A missing scandium atom in rhombohedral Sc₆WS₁₂ [No. 148] (under the most favorable growth conditions for the defect) was studied in ML-r2SCAN with HSE06 band edges (remark: further charges may be stable), where its ΔHf (EF = E_VBM + Eg/2) equals 1.7 eV.

Sn(NH2)2F2 [C2/m] was studied in ML-r2SCAN+rVV10, where its estimated E_gap equals 3.7 eV.

amorphous Zn54W32Si14 oxide was studied in ML-r2SCAN+rVV10 (remark: a learned potential made the glass), where its E_form equals -2.1 eV per atom.

Si₂₆.₄La₁₁.₄Y₂.₈O₂₉.₇N₂₉.₇ glass was studied in ML-r2SCAN+rVV10 (remark: a learned potential made the glass), where its E_form equals -2.3 eV per atom.